Estimated by a model fitted to DFT

1. copper(I) oxide in #224, Cu-site Be complexed with Cu-site Ga: estimated HSE06 E_b (neutral pair from neutral constituents, energy cost of separating the pair) 0.21 eV
2. GaAs in F-43m, F migration by the vacancy mechanism, zinc-blende, on As's site, paired with a vacancy of As, charge +1: ML-predicted r2SCAN migration barrier 2.56 eV
3. ordered Hf0.5Zr0.5O2 in #7, O-site C complexed with Zr-site P, ordered alloy structure: ML-estimated HSE06 (remark: shallow levels aren't counted) transition level ε(5+/3+) measured from the VBM 2.64 eV
4. beta-Si3N4 in P63/m, Mg on Si's site next to Na on Si's site: ML-estimated HSE06 (remark: shallow levels aren't counted) transition level ε(3−/4−) measured down from the CBM 2.72 eV
5. bixbyite indium(III) oxide in #206, O-site N complexed with Li in an interstitial position: estimated HSE06 (remark: shallow levels aren't counted) transition level ε(5+/4+) measured from the VBM 0.68 eV
6. wurtzite AlN in P63mc, La on Al's site next to interstitial Na: ML-estimated HSE06 E_b (La_Al• + Na_i• → (La_Al-Na_i)••, energy cost of separating the pair) -0.06 eV
7. low quartz (silica), Si-site C complexed with Li in an interstitial position: surrogate HSE06 (remark: shallow levels aren't counted) transition level ε(0/1−) measured from the VBM 5.82 eV
8. gallium antimonide, Ga-site Ca complexed with Sb-site Si: ML-predicted HSE06 E_b (Ca_Ga′ + Si_Sb′ → (Ca_Ga-Si_Sb)′′, energy cost of separating the pair) -0.18 eV